triclinic C15H11ClO (P-1, #2) | ML-r2SCAN+rVV10 | effective mass of holes 8 m₀
Ca3(AsO4)2 (R-3m) | ML-r2SCAN meta-GGA | effective mass of holes 2.9 m₀
orthorhombic Be3CuBS5 (C222_1, #20) | ML-r2SCAN meta-GGA | effective mass of holes 1.1 m₀
triclinic Fe14H15NO5 (P1, #1) | ML-r2SCAN+rVV10 | effective mass of holes 17 m₀